Machine-learning estimates, not calculations

zinc-blende GaAs, interstitial Hf atom with charge 0 | ML-r2SCAN | long-range migration barrier: 1.71 eV
Hf0.5Zr0.5O2 in hafnia's polar orthorhombic form, with Hf and Zr in alternate (001) planes, mobile interstitial Ar, q = 0 | ML-predicted HSE06 | diffusion barrier: 1.48 eV